# Predictions of a model fitted to DFT for known or invented materials (not simulated directly)

| formula | symmetry | theory | result |
|---|---|---|---|
| ScZn3N3 | P6_3/mmc | ML-r²SCAN, averaged at 300 K, over all directions | mean hole mass 0.8 mₑ |
| Ca3SiO2F6 | P-3m1 | ML-r²SCAN+rVV10 | hole mass 4 m_e |
| ordered Ba2.5Sr2.5In2Se4S4 | Pnma | ML-DFT (r2SCAN) | hole mass 1.9 m_e |
| NbNa5O5 | C2/m | ML-DFT (r2SCAN) | hole mass 5 m_e |
| CdV3La2K9Te16 | Aea2 | ML-r²SCAN+rVV10 | hole mass 1.6 m_e |
| BaOsF6 | P-1 | ML-DFT (r2SCAN) | hole mass 22 m_e |
| AlCeRbS4 | P2_1/m | ML-r²SCAN+rVV10 | hole mass 1.3 m_e |
| LiLaC2N4 | P2_1/m | ML-r²SCAN+rVV10 | hole mass 1.4 m_e |
| GaGeS | R-3m | ML-HSE06 with spin-orbit coupling where it matters, averaged at 300 K, over all directions | mean hole mass in HSE06 0.29 mₑ |
| NaGdTe2 | R-3m | ML-r²SCAN+rVV10 | hole mass 0.6 m_e |
| YKCs2H6 | Fm-3m | ML-r²SCAN+rVV10 | hole mass 1.2 m_e |
| ScAgCs2Cl6 | Fm-3m | ML-r²SCAN+U+rVV10 | hole mass 1.3 m_e |
| Rb8Mn2FeCl2F12 | C2/m | ML-r²SCAN+U | hole mass 48 m_e |
| LiVWO6 | P-1 | ML-r²SCAN+rVV10 | hole mass 5 m_e |
| Na3Nd(PO4)2 | P21/m | ML-DFT (r2SCAN) | hole mass 7 m_e |
| CeBaBr6 | P2_1/m | ML-r²SCAN+rVV10 | hole mass 2.9 m_e |